Properties predicted by machine learning for possibly hypothetical materials (not first-principles results):

With ML-HSE06 hybrid DFT, we obtain for Na2HfReO6 (I4/m) an estimated band gap of 0.08 eV.
Calculations on CrTe3O12 (P21) with ML-r²SCAN+rVV10 yield a shear modulus of 59 GPa.
Calculations on the In0.375Al0.4375Ga0.1875N–InxAl1−xN (x = 0.1875) heterointerface, coherently strained to (10−10)-oriented AlN with ML-HSE06 + spin-orbit coupling (remark: this method failed a lab check) yield an electron barrier from the first layer into the second of 0.81 eV.
With ML-r²SCAN+U, we obtain for CoNiO7F6 (R-3m) a mean electron effective mass of 9.5 electron masses.
With ML-r²SCAN with HSE06 band edges, we obtain for a substitutional Zr impurity at the Ga site in GaN (P63mc) (in the growth environment that most promotes this defect) (remark: further charges may be stable) a formation energy with Fermi level in mid gap of 0.91 eV.
With ML-HSE06 hybrid DFT, we obtain for CaNi2F6 (P-3m1) an estimated band gap of 6.39 eV.
With an ML model of a learned potential, we obtain for amorphous Sb25Ge11Se43Ga21 a density of 5.14 g/cm³.
With an ML model of a dielectric-dependent hybrid + spin-orbit coupling, we obtain for the LaScxY1−xO3 (x = 0.75)–CaTiO3 heterointerface, coherently strained to (001)-oriented BaZrO3 (remark: this method failed a lab check) an electron barrier from the first layer into the second of -2.59 eV.
Calculations on CaSc2O4 (P4122) with ML-r²SCAN+U (remark: without LO-TO splitting) yield a highest zone-center phonon frequency of 654 cm⁻¹.
With ML-r2SCAN meta-GGA, we obtain for Nb5Co2Ge2 (Pbam) a plasma frequency of 1.83 eV.
Calculations on Y3AgSi3 (C2/m) with ML-HSE06 hybrid DFT yield an estimated band gap of 0.00 eV.
Calculations on a H interstitial defect in PdSi64 (P-43m) with an ML model of the study of a defect (r²SCAN, against HSE06's band edges) (remark: further charges may be stable) yield a defect's formation energy in mid-gap, under the growth that favours it of 1.47 eV.
Calculations on RhTiNbO6 (P42nm) with ML-r2SCAN meta-GGA yield a mean electron effective mass of 1.17 electron masses.
With ML-r²SCAN+rVV10, we obtain for P42/mnm ZnF2(101) on P42/mnm ZnF2(100) (remark: this method failed a lab check) a work of separation of 1.71 J/m².
Calculations on amorphous antimony-boron-hydrogen (6 at.% Sb, 85 at.% B and 9 at.% H, ρ = 2.085 g/cm³) with ML-r²SCAN+rVV10 (remark: a learned potential made the glass) yield a Young's modulus of 211 GPa.
With ML-r²SCAN+U, we obtain for BaVWO6 (C2) a mean electron effective mass of 8.7 electron masses.
Calculations on MnNb2F12 (R-3) with ML-r²SCAN+U+rVV10 yield a bulk modulus of 18.1 GPa.
With ML-r2SCAN meta-GGA, we obtain for CeTe4 (P21/m) a formation energy of -0.87 eV per atom.
With an ML model of the study of adsorption in HSE06 (starting from r²SCAN's structures), we obtain for the (100) surface of ReOs2Ir (Cmcm) an adsorption energy of H by HSE06 of -0.95 eV.
Calculations on Ni15Al4Ge (P4/mmm) with ML-r2SCAN meta-GGA yield a bulk modulus of 206 GPa.
With ML-r²SCAN with HSE06's shift, we obtain for a-Ta22.3Y5.2Ti3O69.5 (remark: a learned potential made the glass; this method failed a lab check) an estimated Tauc gap of 4.56 eV.
Calculations on the Mo(110)/Pb-terminated PbTiO3(100) (tetragonal perovskite structure) interface with ML-r²SCAN+rVV10 (remark: this method failed a lab check) yield a work of separation of 1.28 J/m².
Calculations on the In0.3125Al0.6875As0.375P0.625–Si heterointerface, coherently strained to (001)-oriented Si with ML-HSE06 + spin-orbit coupling (remark: this method failed a lab check) yield an electron barrier from the first layer into the second of -0.17 eV.
Calculations on amorphous Al44Y40Si16 oxide with ML-r²SCAN+rVV10 (remark: a learned potential made the glass) yield a formation energy of -3.46 eV/atom.
Calculations on a dilute Nb solute in W (Pm-3n) with ML-r2SCAN meta-GGA yield a heat of solution from its element of 0.05 eV.
With ML-r2SCAN meta-GGA, we obtain for the Hf5Si3/AlN(10-10) metal-semiconductor junction an interface energy of 2.07 J/m².
Calculations on P63/mmc Hf(10-11) on P63/mmc BN(0001) with ML-r²SCAN+rVV10 (remark: this method failed a lab check) yield a work of separation of 0.75 J/m².
Calculations on RbNaPaBr6 (P21) with ML-r²SCAN+rVV10 yield a mean electron effective mass of 34 electron masses.
With an ML model of a dielectric-dependent hybrid + spin-orbit coupling, we obtain for the Sr0.5Pb0.5Zr0.75Hf0.25O3–SrHfO3 heterointerface, coherently strained to (001)-oriented KTaO3 (remark: this method failed a lab check) an electron barrier from the first layer into the second of 1.08 eV.
With ML-r2SCAN meta-GGA, we obtain for a (112)-oriented Co6Cu2Be surface (P4/mmm) a work function of 4.89 eV.
With ML-r²SCAN+rVV10, we obtain for C9H12O8Zn (P-1) a bulk modulus of 24.6 GPa.
With ML-r²SCAN+rVV10, we obtain for La2O3(0001) (P-3m1) on top of CdTe(111)B (F-43m) (remark: this method failed a lab check) a work of separation of 0.59 J/m².